Approximate values: calculated results with some random noise added.

With the approximate HSE functional, the pair binding energy (isolated defects minus complex) for neutral pair from neutral constituents for the (Li_Al + Li_Al) complex in AlN (remark: the host may rearrange around Li_Al–Li_Al(0); Li_Al–Li_Al can rearrange into a lower defect) works out to 1.24 eV.
Using approximate HSE, we find that the pair binding energy (isolated defects minus complex) for neutral pair from neutral constituents for Ga on Ge's site next to interstitial F in diamond-cubic Ge (Fd-3m) is 0.69 eV.
The pair binding energy (isolated defects minus complex) for neutral pair from neutral constituents obtained with approximate HSE for the (Si_Ge + O_i) complex in Ge is about 0.68 eV.
Our approximate HSE estimate of the pair binding energy (isolated defects minus complex) for neutral pair from neutral constituents for the (Cd_Ga + Vac_Ga) complex in GaN (remark: Cd_Ga–v_Ga(0) can rearrange into a lower defect; the host may rearrange around Cd_Ga–v_Ga(0); Cd_Ga–v_Ga can rearrange into a lower defect) is 1.12 eV.
Approximate HSE pair binding energy (isolated defects minus complex) for neutral pair from neutral constituents for the (Al_Zn + N_Te) complex in ZnTe: about 3.0 eV.
For the (B_Si + Sb_Si) complex in zincblende SiGe (F-43m, No. 216, alloy with ordered site occupancy) (remark: B_Si(-1) can rearrange into a lower defect), the pair binding energy (isolated defects minus complex) for neutral pair from neutral constituents expected from approximate HSE is 1.1 eV.
Applied to F on O's site next to Sc on Hf's site in HfZrO4 (Pc, an ordered alloy), approximate HSE gives the pair binding energy (isolated defects minus complex) for neutral pair from neutral constituents as about 4.8 eV.
The approximate HSE result for the pair binding energy (isolated defects minus complex) for neutral pair from neutral constituents of the (Mg_C + O_C) complex in diamond (C) is 5.80 eV.
The approximate HSE data give the pair binding energy (isolated defects minus complex) for neutral pair from neutral constituents for the (B_C + O_C) complex in 3C-SiC (F-43m, No. 216) as 2.8 eV.
